Formula, Symmetry, Method, Bulk modulus B [GPa]
HfCu4Sn3 intermetallic, "I4/mmm, #139", ML-r²SCAN, 106
uranium palladium arsenide UPdAs, "Pnma, #62", ML-r²SCAN, 108
sodium aluminum sulfide Na3AlS3, "P2_1/c, #14", ML-r²SCAN, 30
Lu2XeN10, "P-1, #2", ML-r2SCAN+U+rVV10, 37
Pd5SiAs, P4/mmm, ML-r²SCAN, 175
Ra6TaNb2Fe3O18, "R-3m, #166", ML-r2SCAN+U, 136
Ho3Fe33B4Pd6Ru8, "Amm2, #38", ML-r²SCAN, 169
Sc2Bi intermetallic, "I4/mmm, #139", ML-r²SCAN, 66
manganese tungsten silicide MnWSi, "Pnma, #62", ML-r²SCAN, 207
Hf2Ga4C5, R-3m, ML-r²SCAN, 195
cobalt nickel gallium germanide CoNi2Ga2Ge, "Ama2, #40", ML-r²SCAN, 155
Sc4PdAu2Al intermetallic, "R-3m, #166", ML-r²SCAN, 107
BaCuSeF, "P4/nmm, #129", ML-r²SCAN, 59
Ta4CuBi, P4/mcc, ML-r²SCAN, 149
AlB12C6N10, "R3, #146", ML-r²SCAN, 98
Sc15Al6Sb4Pt3, "Pa-3, #205", ML-r²SCAN, 88
V6MnZn2 intermetallic, "P-62m, #189", ML-r²SCAN, 119
MnW3C2As2, "P3m1, #156", ML-r²SCAN, 213
scandium zinc phosphide Sc5ZnP3, "P6_3/mcm, #193", ML-r²SCAN, 96
copper chromium hafnium selenide Cu2Cr3HfSe8, "Pmna, #53", ML-r²SCAN, 78
Ag9Zn2Ga, P4/mmm, ML-r²SCAN, 102
TiCr2Ge, Ama2, ML-r²SCAN, 105
rubidium tungsten oxide Rb3WO6, "C2/m, #12", ML-r²SCAN, 30
C9H9BrCuN5, "P2_1/c, #14", ML-r2SCAN+rVV10, 13